Task: estimate the ML-r2SCAN meta-GGA result for RbBa₄(AsO₄)₃ (P6₃).
Answer: hole eff. mass 14.1 m_0

Q: What does ML-r²SCAN+rVV10 give for Sn₃PoS₈ (R3̄m)?
A: The hole eff. mass is 1.06 m_0.

Task: estimate the ML-r²SCAN+U result for Na₂VF₅ (C2/c).
Answer: hole eff. mass 32.3 m_0

Task: estimate the ML-r²SCAN+rVV10 result for NaBa₂AcSe₄ (P2/m).
Answer: hole eff. mass 1.25 m_0

Q: What does ML-r2SCAN meta-GGA give for KYZrO₄ (P4̄2₁m)?
A: The hole eff. mass is 3.7 m_0.

Task: estimate the ML-r²SCAN+rVV10 result for K₂BaPuSe₄ (Cmmm).
Answer: hole eff. mass 1.55 m_0

Q: What does ML-r2SCAN meta-GGA give for lead pyrotantalate (Ima2)?
A: The hole eff. mass is 2.26 m_0.

Q: What does ML-r²SCAN+rVV10 give for Rb₃Na₃Sr₅Tl₃Sb₇ (C2/m)?
A: The hole eff. mass is 0.82 m_0.